# Learned estimates of DFT results for known or invented materials (not first-principles results)

Task: estimate the ML-r2SCAN and r2SCAN+rVV10 result for rhombohedral Bi1 O1 P1 Se2 (space group R3m).
Answer: static permittivity 56.8

Task: estimate the ML-r2SCAN+rVV10 result for the (110) surface of Mg2ZnSe2S (space group Cmc21).
Answer: ionization potential 6.57 eV

Q: What does ML-r2SCAN give for the (001) surface plane of tetragonal Ba4 Ga1 Ir4 P4 Si3 (space group P4mm)?
A: The work function is 1.59 eV.

Task: estimate the ML-r2SCAN with HSE06 band edges result for the Os/diamond(111) contact (remark: this method failed a lab check).
Answer: electron barrier 4.45 eV

Task: estimate the ML-r2SCAN result for Nb solute in Ru at 650 K.
Answer: free energy of segregation to grain boundaries -0.32 eV

Task: estimate the ML model of the study of a defect (r2SCAN, against HSE06's band edges) result for a Sm_Ga center in monoclinic Ga3 In1 N4 (space group Cm) (remark: further charges may be stable).
Answer: defect's formation energy in mid-gap, under the growth that favours it 1.42 eV

Task: estimate the ML-r2SCAN result for orthorhombic Ge1 Li2 Mg1 O4 (space group Pmn2₁).
Answer: mean electron mass 0.47 electron masses

Task: estimate the ML model of a learned potential result for amorphous As80Mg20 oxynitride with 36% N.
Answer: density 3.96 g/cm³

Task: estimate the ML-r2SCAN result for the YPt₃/InAlAs₂(001) contact.
Answer: interface energy 0.26 J/m²

Q: What does ML-r2SCAN give for the (133̄) surface plane of monoclinic As1 Ba1 Na3 O6 Sr1 (space group Cc)?
A: The ionization potential is 3.54 eV.

Task: estimate the ML-r2SCAN with HSE06 band edges result for a Ni_Al center in orthorhombic Al1 Ba3 F9 (space group Pnma) (remark: further charges may be stable).
Answer: transition level above valence band (+1/0) 1.71 eV

Q: What does ML-r2SCAN with HSE06's shift give for amorphous gallium-tellurium-sulfur (9 at.% Ga, 30 at.% Te and 61 at.% S) (remark: a learned potential made the glass; this method failed a lab check)?
A: The estimated Tauc gap is 0.96 eV.